Values estimated by a neural network for possibly hypothetical materials.

* CaGa₉Ni₄Pd₇Au₇ [P6̄2m]: ML-r2SCAN ⟨ε2^inter⟩ (800–2500 nm) 43.3
* Hf₁₀ScTa₂Sn₅Ru₃ [P4/mmm]: ML-r2SCAN ⟨ε2^inter⟩ (800–2500 nm) 36.0
* Mn₃Sn₃Pd₁₂Pt₁₆ [P1̄]: ML-r2SCAN ⟨ε2^inter⟩ (800–2500 nm) 56.4
* Sc2IrCa [P4/mmm]: ML-r2SCAN ⟨ε2^inter⟩ (800–2500 nm) 30.1
* La₂MgPd₃Zn₄ [P4̄m2]: ML-r2SCAN ⟨ε2^inter⟩ (800–2500 nm) 44.2
* CTm₃Rh [Pm3̄m]: ML-r2SCAN ⟨ε2^inter⟩ (800–2500 nm) 20.6
* Sc₂PdSi₂ [C2/m]: ML-r2SCAN ⟨ε2^inter⟩ (800–2500 nm) 29.1
* Cu2Ga [P4/mmm]: ML-r2SCAN ⟨ε2^inter⟩ (800–2500 nm) 14.8